Estimates, from a fitted model

For each compound: ML-estimated highest phonon frequency [cm⁻¹]; ML-estimated bulk modulus B [gigapascals]; ML-estimated formation enthalpy [eV/atom]; ML-estimated Debye temperature Θ_D [K]; ML-estimated average atomic volume [Å³]
Fe₀.₆₉Co₀.₃₁As₂ (iron cobalt arsenide) 350 136 -0.28 475 15.38
Cl₂MnH₄Mo₂O₁₀ 2300 26.3 -1.45 273 13.57
ZnSO₃ (Pnma) 1100 61 -1.53 389 12.50
Ca9Ta3Ga3N14 810 116 -1.23 438 14.38
NiO₂Pt 680 221 -0.89 364 10.62
Rb₂FeF₄ (rubidium iron fluoride) 420 44.2 -2.81 283 17.37
rubidium hexabromoplatinate(IV) 240 13.9 -1.19 124 31.6
Ca₉Ni₅O₁₈ (calcium nickel oxide) 630 145 -2.30 463 11.62